Estimated by a model fitted to DFT

Within ML-estimated hybrid DFT (HSE06), La at the Hf position next to a missing Hf atom in monoclinic hafnium oxide in P2$_{1}$/c, #14 (remark: shallow levels aren't counted) is found to have a transition level above valence band (-3/-5) of 2.56 eV.